Properties predicted by machine learning for real and hypothetical materials:

Task: estimate the ML-r²SCAN+rVV10 with HSE06 band edges result for Cu3Au(111) on Si2N2O(110) (sinoite structure).
Answer: electron barrier 4.34 eV

Q: What does ML-DFT (r2SCAN) give for ZnNi$_2$Tl$_3$F$_9$ in P4/mmm, tetragonal?
A: The estimated band gap is 3.10 eV.

Q: What does ML-hybrid DFT (HSE06) give for $\mathrm{Li_{Cd}}$ in BeCd$_3$S$_4$ in P-43m, cubic (remark: further charges may be stable)?
A: The transition level above valence band (0/-1) is 0.38 eV.

Task: estimate the ML-r²SCAN+rVV10 with HSE06 band edges result for gallium selenide (0001) [P6$_3$/mmc] covered by SrTiN$_2$(001).
Answer: valence offset (film less substrate) 1.34 eV

Q: What does ML-DFT (r2SCAN) give for the (31-2) surface of Rb9ReTc2O15 in C2/m?
A: The ionization energy is 3.83 eV.

Task: estimate the ML-DFT (r2SCAN) result for ZrHf$_6$Mg in Amm2, orthorhombic.
Answer: bulk modulus 97 GPa

Task: estimate the ML model of a dielectric-dependent hybrid + SOC result for SrSn0.25Ti0.75O3/K0.5Ag0.5TaO3 on Sr0.5Ca0.5Zr0.75Ti0.25O3(001) (remark: this method failed a lab check).
Answer: hole barrier from the first layer into the second -0.14 eV

Q: What does ML-r²SCAN+rVV10 give for CuPd(110) in contact with V-ended vanadium diboride (0001) (remark: this method failed a lab check)?
A: The work of separation is 4.78 J/m².

Q: What does ML-r²SCAN+rVV10 give for S9H4TlN2Co4 in P21/c, monoclinic?
A: The electron effective mass is 5.5 electron masses.

Q: What does ML-DFT (r2SCAN) give for Rh$_3$In$_3$Be$_2$Zr$_7$ in P2/m, monoclinic?
A: The shear modulus is 52 GPa.

Q: What does ML-r²SCAN+rVV10 give for zincospiroffite (Zn$_2$Te$_3$O$_8$)?
A: The estimated band gap is 3.91 eV.

Q: What does ML-DFT (r2SCAN) give for LaLuAg2In2 in P-3m1?
A: The formation energy is -0.48 eV per atom.

Task: estimate the ML-hybrid DFT (HSE06) result for YSeO$_3$Cl in Pnma, orthorhombic.
Answer: estimated band gap 6.07 eV

Q: What does ML-r²SCAN with hybrid band edges give for a film of a-Hf$_{0.8}$Be$_{0.2}$O$_{1.8}$ on gallium nitride (remark: a learned potential made the glass; this method failed a lab check)?
A: The electron barrier is 1.99 eV.

Q: What does ML-r²SCAN+rVV10 give for a neutral Pb vacancy in PbO2 in C2/c (Pb-rich)?
A: The formation energy is 6.89 eV.

Q: What does ML-DFT (r2SCAN) give for Ni$_4$BeMgN$_6$ in C2, monoclinic?
A: The bulk modulus is 178 GPa.